Output of a DFT surrogate for known or invented materials

With ML-HSE06, we obtain for Be at the B position in Na2RbBO3 (space group Pmmn, #59) (remark: further charges may be stable) a (0/−1) CTL above the VBM of 1.5 eV. With ML-HSE06, we obtain for Ni at the Sr position in Sr2OCN2 (space group R-3m, #166) (remark: further charges may be stable) a (0/−1) CTL above the VBM of 3.1 eV. With ML-r2SCAN with HSE06 band edges, we obtain for Mg at the Al position in ordered Ga0.5Al0.5P (space group P-4m2, #115) (remark: further charges may be stable) a (0/−1) CTL above the VBM of 0.1 eV. Calculations on B at the Ge position in ZnGeN2 (zinc germanium dinitride) (space group Pna21, #33) with ML-r2SCAN with HSE06 band edges (remark: further charges may be stable) yield a (0/−1) CTL above the VBM of 0.6 eV. Calculations on vanadium at the Bi position in Bi3LaSe6 (space group P21/m, #11) with ML-HSE06 (remark: further charges may be stable) yield a (0/−1) CTL above the VBM of 0.8 eV. Calculations on a vacant S site in RbGaSF (space group P4/nmm, #129) with ML-r2SCAN with HSE06 band edges (remark: further charges may be stable) yield a (0/−1) CTL above the VBM of 2.5 eV. Calculations on Mg on Al's site in Al4SiO8 (space group C2/m) with ML-HSE06 (remark: further charges may be stable) yield a (0/−1) CTL above the VBM of 0.8 eV. Calculations on Se at the Br position in YLaNBr3 (space group C2/m, #12) with ML-HSE06 (remark: further charges may be stable) yield a (0/−1) CTL above the VBM of 1.1 eV. With ML-HSE06, we obtain for Li on Cd's site in Ag2CdSiSe3S (space group Cm) (remark: further charges may be stable) a (0/−1) CTL above the VBM of 0.1 eV. Calculations on S on the Al site in CuAu-ordered copper aluminium disulphide with ML-HSE06 (remark: further charges may be stable) yield a (0/−1) CTL above the VBM of 0.9 eV. Calculations on N at the O position in TaLi5O5 (space group C2/m, #12) with ML-HSE06 (remark: further charges may be stable) yield a (0/−1) CTL above the VBM of 1.7 eV. With ML-r2SCAN with HSE06 band edges, we obtain for Rb on the S site in TmRbS2 (space group R-3m, #166) (remark: further charges may be stable; 4f levels left out) a (0/−1) CTL above the VBM of 3.2 eV.